Calculated results with some random noise added

Task: estimate the approximate HSE06 result for a Ti–Sn defect pair (Ti_Hf–Sn_Hf) in m-HfO2.
Answer: pairing energy (isolated defects minus complex) for Sn_Hf⁰ + Ti_Hf⁰ -> (Sn_Hf-Ti_Hf)⁰ 0.37 eV